# Properties predicted by machine learning for materials that may not exist (not calculations)

Task: estimate the ML-hybrid DFT (HSE06) result for orthorhombic In$_{2}$NTe in Cmc2$_{1}$, no. 36.
Answer: predicted SOC-corrected band gap 0.00 eV

Task: estimate the ML-DFT (r2SCAN) result for trigonal yttrium oxyselenide in P$\bar{3}$m1, no. 164.
Answer: stiffness coefficient c$_{12}$ 84 GPa

Task: estimate the ML-DFT (r2SCAN) result for tetragonal GaRuSr in P4/nmm, no. 129.
Answer: Θ$_{D}$ from the first moment of the phonon DOS 264 K

Task: estimate the ML-DFT (r2SCAN) result for orthorhombic HfPd$_{2}$Sn in Pmmn, no. 59.
Answer: minimum plasma frequency 2.55 eV